Machine-learning estimates, not calculations

A nearest-neighbor pair of titanium on the molybdenum site and a niobium atom occupying a molybdenum site in 2H-MoS2 was studied in ML-HSE06, where its binding energy associated with Nb_Mo(-1) + Ti_Mo(0) → Nb_Mo–Ti_Mo(-1) equals -0.05 eV.
The O_C-Li_i pair in 4H-SiC was studied in ML-predicted HSE06, where its defect-pair binding energy for O_C(+2) + Li_i(+1) → O_C–Li_i(+3) equals -0.86 eV.
An interstitial Be atom in the first coordination shell of a single Mn interstitial in β-Ga2O3 was studied in ML-predicted HSE06, where its binding energy (positive if they attract) (Be_i(0) + Mn_i(0) → Be_i–Mn_i(0)) equals 0.5 eV.
The 1NN complex of one P atom in place of a host Ga atom with O substituting for N in alpha-GaN was studied in ML-predicted HSE06, where its binding energy of the complex formed via O_N(+1) + P_Ga(+2) → O_N–P_Ga(+3) equals -1.45 eV.
A complex of substitutional Br on the O sublattice and substitutional Li on the Hf sublattice in HfZrO4 (space group Pc) (an ordered alloy) was studied in ML-estimated HSE06 (remark: shallow levels aren't counted), where its ε(0/-2) measured down from the conduction band edge equals 3.78 eV.
Interstitial ruthenium diffusion in LiTaO3 (space group R3c) (rhombohedral, charge +4) was studied in surrogate r2SCAN, where its energy barrier for diffusion (excluding formation) equals 2.68 eV.
P on Sn's site next to interstitial F in alpha-SnO (space group P4/nmm) was studied in ML-estimated HSE06 (remark: shallow levels aren't counted), where its transition level below conduction band (+1/0) equals 0.51 eV.
Nitrogen in place of one oxygen atom next to a Cu_i interstitial in α-quartz SiO2 was studied in estimated HSE06, where its pair binding energy at total charge +2 equals 0.68 eV.
Within surrogate HSE06, a complex of phosphorus replacing an oxygen atom and yttrium replacing a strontium atom in tetragonal SrTiO3 (remark: shallow levels aren't counted) is found to have a thermodynamic +8/+6 level above the valence band of 0.98 eV.
Within ML-predicted HSE06, substitutional P on the Al site as a nearest neighbour of Sn on the Al sublattice in wurtzite AlN (space group P63mc) (remark: shallow levels aren't counted) is found to have a ε(-1/-3) above the valence band maximum of 5.28 eV.
Within ML-estimated HSE06, a vacancy on the O sublattice directly beside the Be-on-Al substitution in α-Al2O3 is found to have a binding energy (positive if they attract) (Be_Al(-1) + v_O(+2) → Be_Al–v_O(+1)) of 2.01 eV.
Within ML-HSE06, Mg on W's site next to interstitial K in tungstenite (WS2) (space group P63/mmc) is found to have a binding energy of the 0 complex of 0.84 eV.
A single N interstitial directly beside a single As atom replacing Ge in germanium was studied in surrogate HSE06, where its binding energy with pair and constituents neutral equals 0.91 eV.
An extra Fe atom between lattice sites next to Ta substituting for Zr in monoclinic ZrO2 was studied in ML-estimated HSE06 (remark: shallow levels aren't counted), where its transition level above valence band (+1/0) equals 4.47 eV.
Within ML-HSE06, Cu on Zn's site next to interstitial C in wurtzite ZnO (remark: shallow levels aren't counted) is found to have an energy of the +2/+1 transition above the valence band top of 0.96 eV.
Within ML-HSE06, Se replacing a Si atom paired with an extra, interstitial F atom in c-Si (remark: shallow levels aren't counted) is found to have a location of ε(+1/0) above the valence band edge of 1.11 eV.
Within surrogate r2SCAN, diffusing Ta interstitials, q = +4 in GaAs (space group F-43m) (zinc-blende) is found to have a migration barrier of 2.08 eV.
Lu substituting for Hf immediately neighbouring Ca on the Hf sublattice in HfO2 (space group Pca21) was studied in ML-estimated HSE06 (remark: shallow levels aren't counted), where its +2/+1 level, VBM-referenced equals 0.35 eV.
Within ML-estimated HSE06, one In atom in place of a host La atom and C at a site normally held by La on neighbouring sites in rhombohedral perovskite LaAlO3 (remark: shallow levels aren't counted) is found to have a transition level for +2/+1 relative to the VBM of 0.44 eV.
A complex of a Be atom occupying a B site and a P atom occupying a B site in cubic BN was studied in ML-HSE06, where its neutral binding energy equals 5.15 eV.
Within estimated HSE06, Ga on Y's site next to I on O's site in cubic Y2O3 (space group Ia-3) is found to have a binding energy of the -3 complex of 1.02 eV.
Within ML-predicted HSE06, the Li_Zn-Y_Zn complex in cubic ZnSe is found to have a binding energy, neutral complex from neutral partners of 2.85 eV.
Within ML-predicted HSE06, F on O's site next to Mn on Ti's site in anatase TiO2 is found to have a E_B (neutral) of 1.48 eV.
Within ML-HSE06, Te migration by the interstitial mechanism in La2O3 (space group P-3m1) (hexagonal, charge +2) is found to have a migration barrier of 1.22 eV.
As on Zn's site next to Be on Zn's site in InGaZnO4 (space group P2/m) (an ordered alloy) was studied in ML-estimated HSE06, where its binding energy (attraction positive) for As_Zn(+3) + Be_Zn(0) → As_Zn–Be_Zn(+3) equals 0.24 eV.
The +2 state of Ta on interstitial sites in GaSb (zinc-blende) was studied in estimated HSE06, where its migration energy equals 1.65 eV.
Br_int in charge state +1 in Cu2O (cuprite) was studied in ML-predicted HSE06, where its hopping barrier for long-range diffusion equals 0.5 eV.
A complex of a Nb atom occupying a Be site and Si substituting for Be in bromellite (BeO) was studied in ML-predicted HSE06, where its stabilization energy of the pair in Nb_Be(-1) + Si_Be(-2) → Nb_Be–Si_Be(-3) equals 1.51 eV.
Within ML-HSE06, substitutional Al on the Si site next to Sn on the Si sublattice in β-Si3N4 is found to have a stabilization energy of the pair in Al_Si(-1) + Sn_Si(0) → Al_Si–Sn_Si(-1) of -0.09 eV.
Be on C's site next to interstitial Li in diamond was studied in surrogate HSE06 (remark: shallow levels aren't counted), where its +1/0 ionization level above the VBM equals 0.37 eV.
A complex of substitutional In on the Si site and the K_Zr substitutional defect at nearest-neighbour separation in ZrSiO4 (space group I41/amd) was studied in surrogate HSE06, where its binding energy for In_Si(-1) + K_Zr(+1) → In_Si–K_Zr(0) equals 0.64 eV.
Within ML-HSE06, the Cu_i defect next to substitutional Ca on the In site in zinc-blende InP is found to have a binding energy in the neutral charge state of 1.84 eV.